{"compound": "Ta", "space_group": "Im-3m", "system": "dilute Ga solute", "method": "ML-r²SCAN", "heat of solution from its element [eV]": -0.40}
{"compound": "Be4Sb2Te3", "space_group": "I41/amd", "method": "ML-HSE", "predicted band gap [eV]": 1.43}
{"compound": "Pa2Fe3Co", "space_group": "Pmna", "method": "ML-r²SCAN", "shear modulus [GPa]": 39.7}
{"compound": "MnPt5Cu2", "space_group": "I4/mmm", "system": "neutral Cu vacancy, Cu-rich", "method": "ML-r²SCAN", "defect formation energy [eV]": 1.17}